| Formula | Symmetry | Case | Functional | Remark | Result |
|---|---|---|---|---|---|
| Ag2InGaSe4 | I-4 | - | ML-r2SCAN | without LO-TO splitting | highest zone-center phonon frequency 242 cm-1 |
| Mo(110) deposited on andalusite-type Al₂SiO₅(001) | - | - | ML-r2SCAN+rVV10 with HSE06 band edges | - | electron barrier 3.23 eV |
| Lu₂Si₂O₇(010) (C2/m) with a Pt₃Ge₂(100) (Pnma) overlayer, fit 2 | - | - | ML-r2SCAN+rVV10 with HSE06 band edges | this method failed a lab check | electron barrier 3.44 eV |
| RbTbZnTe₃ | #63 | - | ML-r2SCAN+rVV10 | - | bulk modulus 23.0 GPa |
| SiGe (Ge fraction 0.4375)/SiGe (Ge fraction 0.1875) interface, strained to Si (001) | - | - | ML-HSE06 + SOC | this method failed a lab check | electron barrier from the first layer into the second -0.09 eV |
| Nd3Y9In4Se24 | Cc | - | ML-r2SCAN+rVV10 | without LO-TO splitting | highest zone-center phonon frequency 245 cm-1 |
| RhPt6In | P4/mmm | - | ML-r2SCAN | - | shear modulus 67 GPa |
| BL CrPS₃ | - | - | ML-r2SCAN+rVV10 | this method failed a lab check | work of separation 0.270 J/m² |
| Ba₃SrCa₃MgBi₈ | #69 | pair of Bi_Mg and Mg_Bi antisite defects, charge: 0 | ML-r2SCAN+rVV10 | - | energy to exchange two nearby atoms 1.65 eV |
| Sr₄TiN₄ | #14 | (001) slab | ML-r2SCAN | - | ionization energy 1.77 eV |
| NaTa₃N₄ | #164 | - | ML-PBEsol | - | phonon-limited resistivity at 300 K 73 μΩ cm |
| Si₁₇.₁Ta₁₄O₆₉ glass | - | - | ML-r2SCAN | a learned potential made the glass | static dielectric constant 8.3 |
| MgRhP | Pnma | Mg migration by the vacancy mechanism, path: the easiest | ML-r2SCAN on a learned potential's paths | - | migration barrier 1.34 eV |
| CaZn₂P₂(0001) (P3̄m1) with a PdSi(011) (Pnma) overlayer | - | - | ML-r2SCAN+rVV10 with HSE06 band edges | this method failed a lab check | electron barrier 0.90 eV |
| Ni₃In₂Te₂ | #166 | neutral Te vacancy, Te-rich | ML-r2SCAN | - | formation energy 2.01 eV |
| NaBiSi₂As₃ | #12 | - | ML-r2SCAN+rVV10 | - | predicted band gap 0.72 eV |
| Os(0001) deposited on Sn-terminated orthorhombic perovskite-type CaSnO₃(010) | - | - | ML-r2SCAN+rVV10 with HSE06 band edges | - | electron barrier 1.54 eV |
| ScB₁₂/InAlAs₂(110) interface | - | - | ML-r2SCAN | - | interface energy 1.67 J/m² |
| InAs0.75Sb0.25/In0.5Al0.5As0.375P0.625 on GaSb(001) | - | - | ML-HSE06 + SOC | this method failed a lab check | electron barrier from the first layer into the second 0.77 eV |
| GaAlTe₂(001) (I4̄2d) with a W(110) (Im3̄m) overlayer, fit 2 | - | - | ML-r2SCAN+rVV10 with HSE06 band edges | this method failed a lab check | electron barrier 1.31 eV |
| amorphous Si64B23Al13 oxynitride with 11% N | - | - | ML-r2SCAN+rVV10 | a learned potential made the glass | density 2.26 g/cm³ |
| Ta6W3Fe | P21/m | (113) surface | ML-r2SCAN | - | work function 4.76 eV |
| Y5O4(HfO3)2Br3 | I222 | - | ML-r2SCAN | - | mean electron effective mass 0.78 m_e |
| Si₁₅.₈Sc₉.₉La₈.₅Al₂.₆O₆₃.₂ glass | - | - | an ML model of a learned potential | - | density 3.82 g/cm³ |